Estimates from a network trained on simulations for possibly hypothetical materials (not calculations):

compound, symmetry, functional, r2SCAN band gap with spin-orbit coupling [eV]
FrSc3Cd3In2Se9, "P-1, #2", ML-r2SCAN + spin-orbit coupling, 1.5